Estimates, from a fitted model

Columns: ML-estimated mean atomic volume [Å³]; ML-estimated bulk modulus [gigapascals]; ML-estimated enthalpy of formation [eV/at.]; ML-estimated indentation hardness [GPa]; ML-estimated coefficient of thermal conductivity [W/(cm K)]
NaSc(SO3)2 13.82, 39.5, -2.2, 3.9, 0.0251
In2FeS3.79Se0.21 [Fd-3m, cubic] 22.0, 66, -0.69, 3.1, 0.0193
Rb2Si2O3 19.23, 33.7, -2.3, 4.6, 0.0223
Mn2GeH4O6 9.58, 77, -1.6, 3.5, 0.0252
Ni3Sb2Se2 17.84, 76, -0.34, 3.4, 0.176
AlBNi2O5 8.90, 190, -2.3, 11, 0.066
MnH8I2O10 10.85, 26.4, -0.9, 1.4, 0.0107
C2H5N4I 12.80, 10.1, 0.05, 1.0, 0.0170
PrZnTeO 21.5, 67, -2.1, 3.7, 0.0211
LiH4AuBr4Se2 20.8, 14.3, -0.50, 0.75, 0.0074
Rb2BaLiF6 16.86, 37.7, -3.2, 1.6, 0.0111
Nd2B6W3 [C2/c, monoclinic] 12.70, 208, -0.46, 17, 0.206
K3B7O12 12.04, 39.3, -2.7, 5.8, 0.0369
TeRhP [I4/mmm] 18.26, 148, -0.61, 11, 0.130
EuMg2Ir4Si4 16.54, 161, -0.80, 9, 0.0447
Te8H8Mg2F6Ag4Nb 19.31, 20.6, -1.0, 1.5, 0.0086